Rough figures, taken from calculations and perturbed at random.

Density functional theory with approximate r²SCAN puts the lowest energy found at a separation of 4.9 Å relative to the nearest-neighbor pair (charge state -2) for a complex of an oxygen atom occupying a phosphorus lattice site and an indium vacancy defect in cubic InP (F-43m) (remark: O_P–v_In can rearrange into a lower defect) at 1.43 eV.
Going by approximate r²SCAN, the lowest energy found at a separation of 5.55 Å relative to the nearest-neighbor pair (charge state 0) for a complex of a carbon atom occupying a silicon lattice site and a carbon atom occupying a silicon lattice site in zinc blende Si0.5Ge0.5 (an ordered alloy) (remark: C_Si–C_Si can rearrange into a lower defect) should be -0.18 eV.
For F on O's site next to Ga on Mg's site in MgO (Fm-3m), the approximate r²SCAN lowest energy found at a separation of 3.64 Å relative to the nearest-neighbor pair (charge state +2) is -0.27 eV.
Based on approximate r²SCAN, the lowest energy found at a separation of 4.22 Å relative to the nearest-neighbor pair (charge state -2) for a complex of an aluminum atom occupying a hafnium lattice site and a nitrogen atom occupying an oxygen lattice site in ferroelectric orthorhombic HfO2 is estimated at -0.15 eV.
Entry for a complex of a gallium atom occupying a zirconium lattice site and a scandium atom occupying a zirconium lattice site in baddeleyite (ZrO2): approximate r²SCAN lowest energy found at a separation of 4.56 Å relative to the nearest-neighbor pair (charge state -2) = about 0.0 eV.
Using approximate r²SCAN, we find that the lowest energy found at a separation of 4.47 Å relative to the nearest-neighbor pair (charge state -3) for Mg on Hf's site next to N on O's site in HfO2 (Pca21) is about -0.3 eV.
Within approximate r²SCAN, the lowest energy found at a separation of 4.59 Å relative to the nearest-neighbor pair (charge state -1) for C on O's site next to Ta on Hf's site in HfO2 (Pca21) comes to about 0.62 eV.
Our approximate r²SCAN estimate of the lowest energy found at a separation of 4.16 Å relative to the nearest-neighbor pair (charge state +1) for a complex of a chlorine atom occupying an oxygen lattice site and a lanthanum atom occupying an aluminum lattice site in alpha-Al2O3 is 0.7 eV.
The lowest energy found at a separation of 4.52 Å relative to the nearest-neighbor pair (charge state -3) for a complex of a fluorine atom occupying an oxygen lattice site and a titanium vacancy defect in rutile (TiO2) (remark: sensitive to the host's soft mode; F_O–v_Ti can rearrange into a lower defect), according to approximate r²SCAN, is about 0.41 eV.
For Be on Al's site next to Si on Al's site in wurtzite AlN (P63mc), the approximate r²SCAN lowest energy found at a separation of 4.37 Å relative to the nearest-neighbor pair (charge state 0) is 0.12 eV.
We consider a complex of a chlorine atom occupying a selenium lattice site and a phosphorus atom occupying a selenium lattice site in 2H-WSe2, for which the approximate r²SCAN lowest energy found at a separation of 4.68 Å relative to the nearest-neighbor pair (charge state 0) is 0.18 eV.
